We used a machine-learned model to estimate what the named method would give for every value below; these are not calculations or measurements. Some random noise has been added.

Using estimated HSE06 hybrid DFT, we find that the binding energy of the complex for neutral defects (positive means attraction) for a defect pair of a substitutional Sn impurity at the Si site and a substitutional Zn impurity at the Si site in zinc-blende Si0.5Ge0.5 (F-43m, #216, ordered alloy structure) is 0.1 eV.
Q: What is the estimated HSE06 hybrid DFT binding energy (positive if they attract) (between neutral defects) for a nearest-neighbor Ta_i–Y_Ge pair in zinc-blende SiGe (alloy in an ordered configuration)? A: 2.1 eV.
Our estimated HSE06 hybrid DFT estimate of the sequential binding energy (energy with which the preformed neutral cluster holds one further neutral interstitial) for the defect in diamond cubic Si (Fd-3m) made by adding fluorine at an interstitial site to a vacancy decorated with four Mg on adjacent substitutional sites is 4.9 eV.
The value we adopt for the estimated HSE06 hybrid DFT cluster binding energy (isolated neutral vacancy and dopants minus the neutral cluster) of the vacancy-centred Si3CV cluster in diamond-cubic Ge (Fd-3m) is about 0.0 eV.
If you need the sequential binding energy (energy with which the preformed neutral cluster holds one further neutral interstitial) for the complex formed when the gold interstitial joins a vacancy decorated with four B on adjacent substitutional sites in Si, estimated HSE06 hybrid DFT gives 4.71 eV.
